According to ML-r2SCAN meta-GGA, TiMoRe2 [P4/mmm] has a Drude plasma frequency of 5.35 eV.
At the ML-r2SCAN meta-GGA level, Na2Al2AsSe6 [C2/m] shows a ΔE_f of -0.84 eV atom⁻¹.
According to ML-r²SCAN with hybrid band edges, Si0.9Sc0.1O1.42N0.35 on 4H-SiC (remark: a learned potential made the glass; this method failed a lab check) has a conduction band offset (CBO, Si0.9Sc0.1O1.42N0.35 relative to 4H-SiC) of 2.57 eV.
According to ML-r²SCAN+rVV10, CoTaTe3(11-1) surface [P21/m] has a surface energy σ of 0.22 J/m².
At the ML-r²SCAN+rVV10 level, amorphous La64Al29Co7 oxide (remark: a learned potential made the glass) shows a mass density ρ_m of 5.55 g/cm³.
At the ML-r2SCAN meta-GGA level, Cu3Se2 on top of AlGaN2 (0001) shows an interfacial energy σ of 1.32 J/m².
At the ML-HSE06 + spin-orbit coupling level, the InGaAs (In fraction 0.125)/SiSn (Sn fraction 0.03125) interface, pseudomorphic on GaAs(110) (remark: this method failed a lab check) shows a ΔE_v (In0.125Ga0.875As relative to Si0.96875Sn0.03125) of 0.08 eV.
According to ML-r²SCAN+rVV10, P4/mmm FeNi(101) on P21/c Ba2TiO4(001) (remark: this method failed a lab check) has an ideal work of separation of 0.95 J/m².
According to ML-r²SCAN+rVV10, a-Nb16Te66Se18 (at.%) (remark: a learned potential made the glass) has a formation energy relative to the pure elements of -0.13 eV atom⁻¹.
According to ML-r2SCAN meta-GGA, YRh2N2(011) surface [Fddd] has a work function of 3.64 eV.
According to ML-r²SCAN+rVV10 with HSE06 band edges, P-3m1 ZrSe2(0001) on F-43m ZnSe(110) has a ΔE_v (ZrSe2 relative to ZnSe) of 0.18 eV.
At the ML-r²SCAN+rVV10 level, cubic InP (110) with a β-TeO3 (01-12) overlayer (remark: this method failed a lab check) shows an ideal work of separation of 2.71 J/m².